Surrogate-model predictions

Within surrogate HSE06, a Se–Ga defect pair (Se_Te–Ga_Te) in zinc telluride (ZnTe) [F-43m, #216] (remark: shallow levels aren't counted) is found to have a transition level above valence band (0/-1) of 0.54 eV.
A F–Re defect pair (F_i–Re_Al) in corundum (aluminium oxide) was studied in surrogate HSE06 (remark: shallow levels aren't counted), where its transition level above valence band (+1/0) equals 3.39 eV.
Within ML-estimated HSE06, a vacancy of Si next to interstitial F in alpha-quartz SiO2 [P3221] (remark: shallow levels aren't counted) is found to have a transition level above valence band (-3/-5) of 6.27 eV.
An O–Na defect pair (O_i–Na_B) in h-boron nitride was studied in ML-estimated HSE06 (remark: shallow levels aren't counted), where its transition level above valence band (-1/-2) equals 3.16 eV.
An I–Be defect pair (I_O–Be_Zn) in wurtzite zinc(II) oxide [P63mc, #186] was studied in ML-HSE06 (remark: shallow levels aren't counted), where its transition level above valence band (+3/+1) equals 0.18 eV.
A vacancy–As defect pair (Vac_Al–As_N) in w-aluminium nitride was studied in ML-HSE06 (remark: shallow levels aren't counted), where its transition level above valence band (-1/-2) equals 3.56 eV.
Within ML-HSE06, a Sr–B defect pair (Sr_Si–B_C) in 4H-carborundum [P63mc, #186] (remark: shallow levels aren't counted) is found to have a transition level above valence band (0/-1) of 1.33 eV.
A Cl–Br defect pair (Cl_Te–Br_Te) in sphalerite-type cadmium(II) telluride was studied in surrogate HSE06 (remark: shallow levels aren't counted), where its transition level above valence band (+2/0) equals 1.41 eV.
Within ML-estimated HSE06, P on Si's site next to Te on N's site in β-Si3N4 [P63/m] (remark: shallow levels aren't counted) is found to have a transition level above valence band (0/-1) of 4.3 eV.
Within surrogate HSE06, a Si–Nb defect pair (Si_O–Nb_Hf) in monoclinic hafnium dioxide (remark: shallow levels aren't counted) is found to have a transition level above valence band (-1/-2) of 4.68 eV.
Within estimated HSE06, a Ba–B defect pair (Ba_Zr–B_Zr) in baddeleyite (zirconium oxide) (remark: shallow levels aren't counted) is found to have a transition level above valence band (0/-1) of 0.98 eV.
Within ML-estimated HSE06, a H–Cl defect pair (H_i–Cl_O) in B1 magnesia (remark: shallow levels aren't counted) is found to have a transition level above valence band (+2/0) of 4.4 eV.
Within estimated HSE06, Ag on Si's site next to Sn on Si's site in diamond cubic Si [Fd-3m] (remark: shallow levels aren't counted) is found to have a transition level above valence band (+1/0) of 0.2 eV.
Within surrogate HSE06, a N–La defect pair (N_O–La_Ti) in rutile titania [P42/mnm, #136] (remark: shallow levels aren't counted) is found to have a transition level above valence band (+3/-2) of 1.68 eV.
Within surrogate HSE06, a F–Cl defect pair (F_O–Cl_O) in alpha-beryllia (remark: shallow levels aren't counted) is found to have a transition level above valence band (+2/0) of 6.76 eV.
Within estimated HSE06, a H–C defect pair (H_i–C_i) in zincblende gallium(III) arsenide (remark: shallow levels aren't counted) is found to have a transition level above valence band (+1/0) of 0.6 eV.